a-As₂₆Sb₁₅Te₅₉
functional: ML-r2SCAN+D3
remark: a learned potential made the glass
per-atom formation energy: 0.08 eV atom⁻¹

a-Si₀.₅₄Mg₀.₄₆OxNy (N/(N+O) = 0.28)
functional: ML-r²SCAN
remark: a learned potential made the glass
per-atom formation energy: -2.36 eV atom⁻¹

a-Ti₀.₆₇Si₀.₃₃O₂
functional: ML-r²SCAN
remark: a learned potential made the glass
per-atom formation energy: -2.91 eV atom⁻¹

amorphous As58Sc37Al5 oxide
functional: ML-r²SCAN
remark: a learned potential made the glass
per-atom formation energy: -2.55 eV atom⁻¹

a-Ta₀.₄₁Si₀.₃₄Ti₀.₁₄Mg₀.₁₁O₂.₀₉₅
functional: ML-r²SCAN
remark: a learned potential made the glass
per-atom formation energy: -2.94 eV atom⁻¹

a-Ga₁₀Si₁₉Te₇₁
functional: ML-r2SCAN+D3
remark: a learned potential made the glass
per-atom formation energy: -0.03 eV atom⁻¹

a-Si₀.₇Y₀.₁₇Sc₀.₁₃OxNy (N/(N+O) = 0.3)
functional: ML-r²SCAN
remark: a learned potential made the glass
per-atom formation energy: -2.54 eV atom⁻¹

a-Se₆₈Si₁₂Te₂₀
functional: ML-r2SCAN+D3
remark: a learned potential made the glass
per-atom formation energy: -0.08 eV atom⁻¹

a-Ta₀.₅₁Al₀.₃₇Si₀.₀₉Sc₀.₀₃O₂.₀₅₅
functional: ML-r²SCAN
remark: a learned potential made the glass
per-atom formation energy: -3.01 eV atom⁻¹

a-As₄₄Ge₂₈Se₂₈
functional: ML-r2SCAN+D3
remark: a learned potential made the glass
per-atom formation energy: -0.01 eV atom⁻¹

a-As₂₆Ge₇Se₂₀Te₄₇
functional: ML-r2SCAN+D3
remark: a learned potential made the glass
per-atom formation energy: 0.06 eV atom⁻¹

amorphous As oxynitride with 12% N
functional: ML-r²SCAN
remark: a learned potential made the glass
per-atom formation energy: -1.60 eV atom⁻¹

amorphous Si37Mg29La22Ti12 oxide
functional: ML-r²SCAN
remark: a learned potential made the glass
per-atom formation energy: -3.18 eV atom⁻¹

a-As₁₉Ge₂₉Se₄₁Te₁₁
functional: ML-r2SCAN+D3
remark: a learned potential made the glass
per-atom formation energy: -0.06 eV atom⁻¹

a-Se₉Te₉₁
functional: ML-r2SCAN+D3
remark: a learned potential made the glass
per-atom formation energy: 0.11 eV atom⁻¹

a-Si₀.₆₁La₀.₃₉OxNy (N/(N+O) = 0.23)
functional: ML-r²SCAN
remark: a learned potential made the glass
per-atom formation energy: -2.80 eV atom⁻¹

amorphous Si58La28Y14 oxynitride with 33% N
functional: ML-r²SCAN
remark: a learned potential made the glass
per-atom formation energy: -2.64 eV atom⁻¹

amorphous Ge9Si12As5Se74
functional: ML-r2SCAN+D3
remark: a learned potential made the glass
per-atom formation energy: -0.18 eV atom⁻¹

amorphous Al36S25Sr20La19 oxide
functional: ML-r²SCAN
remark: a learned potential made the glass
per-atom formation energy: -3.13 eV atom⁻¹

amorphous As45Sb17S38
functional: ML-r2SCAN+D3
remark: a learned potential made the glass
per-atom formation energy: -0.02 eV atom⁻¹

amorphous Al83Ge12Mg5 oxide
functional: ML-r²SCAN
remark: a learned potential made the glass
per-atom formation energy: -2.96 eV atom⁻¹

amorphous Si50Mg21Ti15La14 oxide
functional: ML-r²SCAN
remark: a learned potential made the glass
per-atom formation energy: -3.09 eV atom⁻¹

a-Al₀.₈Ta₀.₂O₁.₇
functional: ML-r²SCAN
remark: a learned potential made the glass
per-atom formation energy: -3.07 eV atom⁻¹

amorphous Si95Ti5 oxynitride with 18% N
functional: ML-r²SCAN
remark: a learned potential made the glass
per-atom formation energy: -2.52 eV atom⁻¹

amorphous Sb75Sr25 oxynitride with 18% N
functional: ML-r²SCAN
remark: a learned potential made the glass
per-atom formation energy: -1.77 eV atom⁻¹

a-Sb₃₂Se₆₀Te₈
functional: ML-r2SCAN+D3
remark: a learned potential made the glass
per-atom formation energy: -0.12 eV atom⁻¹

a-Sb₂₂Se₂₄Te₅₄
functional: ML-r2SCAN+D3
remark: a learned potential made the glass
per-atom formation energy: -0.01 eV atom⁻¹

amorphous Cu64Ta28Al8 oxide
functional: ML-r²SCAN
remark: a learned potential made the glass
per-atom formation energy: -2.22 eV atom⁻¹

a-Ge₂₃S₁₈Sb₂₁Te₃₈
functional: ML-r2SCAN+D3
remark: a learned potential made the glass
per-atom formation energy: -0.05 eV atom⁻¹

a-S₂₄Sb₇Sc₄Si₆₅
functional: ML-r2SCAN+D3
remark: a learned potential made the glass
per-atom formation energy: -0.37 eV atom⁻¹

amorphous Si88Al12 oxynitride with 20% N
functional: ML-r²SCAN
remark: a learned potential made the glass
per-atom formation energy: -2.48 eV atom⁻¹

a-Ge₁₇Sb₃₃Se₅₀
functional: ML-r2SCAN+D3
remark: a learned potential made the glass
per-atom formation energy: -0.12 eV atom⁻¹